Calculated results with some random noise added

approximate HSE run on monoclinic HfO2, Sn_Hf-Sc_Hf associate finished: binding energy (positive if they attract) (between neutral defects) = 0.1 eV